Output of a DFT surrogate for known or invented materials

a-Si0.6Pr0.4O1.54N0.17 in contact with 4H-SiC
functional: ML-r2SCAN with hybrid band edges
remark: a learned potential made the glass; this method failed a lab check; 4f levels left out
electron barrier: 1.8 eV